According to ML-r2SCAN+rVV10, amorphous La0.71Zr0.21Ge0.08O1.645 (remark: a learned potential made the glass) has a density of 6.0 g/cm³.

At the ML-r2SCAN+U level, SrSnF7 (P21/m, No. 11) shows a hole mass of 10 m_e.

According to ML-DFT-HSE06, Bi7Ti4TaO21 (P-1, No. 2) has a predicted band gap of 3.6 eV.

At the ML-DFT-PBEsol level, the K7Sr14La3Al3Au36(023) surface (Cmcm, No. 63) shows a work function of 2.8 eV.

At the ML-r2SCAN+rVV10 level, amorphous Hf0.57Te0.43O2 (remark: a learned potential made the glass) shows a Young's modulus of 81 GPa.

At the ML-DFT-r2SCAN level, K2AgGaF6 (P-1, No. 2) shows a mean electron effective mass of 0.6 m_e.

At the ML-HSE06 + spin-orbit coupling level, the junction between Si1−xGex (x = 0.5) and Si1−xGex (x = 0.59375), (110) orientation, at the in-plane lattice constant of Si0.75Ge0.25 (remark: this method failed a lab check) shows a hole barrier from the first layer into the second of -0.1 eV.

At the ML-DFT-r2SCAN level, the zinc oxide (0001)/scandium trialuminide interface shows an interface energy of -5.4 J/m².

According to an ML model of a learned potential, amorphous Al0.51Ga0.41Mg0.08O1.46 has a density of 3.5 g/cm³.

According to ML-r2SCAN+rVV10 with HSE06 band edges, monolayer antimonene on Ni(100) (remark: this method failed a lab check) has an electron barrier of 0.9 eV.

According to ML-r2SCAN+rVV10 with HSE06 band edges, F on Se's site in ScSiSe3 (R-3) (in the growth that favours it most) (remark: further charges may be stable) has a formation energy with Fermi level in mid gap of 1.3 eV.

According to ML-r2SCAN+U, K3MgCrNiP2O10 (C2/m, No. 12) has a hole mass of 12 m_e.

At the ML-r2SCAN+rVV10 with HSE06 band edges level, a sodium dopant on a sulfur site in Hf8Te7Se32S (C2/m, No. 12) (remark: further charges may be stable) shows a transition level above valence band (0/-1) of 0.4 eV.

According to ML-r2SCAN+rVV10, a Fm-3m lead(111)/Fddd RuGa2(010) junction (remark: this method failed a lab check) has a work of separation of 1.7 J/m².

At the ML-DFT-r2SCAN level, NaSiBO4 (Cc) (remark: without LO-TO splitting) shows a highest zone-center phonon frequency of 1180 cm-1.

At the ML-DFT-r2SCAN level, amorphous SiO2/HfO2 with an oxide layer of 50% Lu and 50% Y (remark: a learned potential made the glass; this method failed a lab check; the HfO2 is largely crystalline) shows a threshold shift of -0.31 V.

At the ML-DFT-HSE06 level, interstitial nickel in NiTa2O6 (nickel tantalate) (Pnnm, No. 58) (remark: further charges may be stable) shows a transition level above valence band (0/-1) of 3.9 eV.

According to ML-DFT-r2SCAN, Pd as a dilute alloying solute in Mn (elemental manganese) (I-43m, No. 217) has a heat of solution from its element of -0.8 eV.

At the ML-DFT-r2SCAN level, BaMn on an amorphous alumina substrate, with 4.5 O/nm² at the interface (remark: a learned potential made the glass) shows a unrelaxed work of separation of 2.1 J/m².

At the ML-DFT-r2SCAN level, the Ta–V exchange defect in TaV3C4 (Pm-3m, No. 221) (charge: 0) shows an energy to exchange two nearby atoms of -0.1 eV.

According to ML-DFT-HSE06, Na3BiSe3 (Pnma, No. 62) has an electronic permittivity of 5.4.

At the ML-DFT-HSE06 level, Ac2Lu4Nb3Ag3O18 (P-1, No. 2) shows a predicted band gap of 3.6 eV.

At the ML-DFT-r2SCAN level, YIn2 (P6/mmm) shows a plasma frequency of 4.9 eV.

At the ML-r2SCAN+rVV10 level, amorphous Mg39Ba37Si19Hf5 oxynitride with 36% N (remark: a learned potential made the glass) shows a formation energy of -2.3 eV/atom.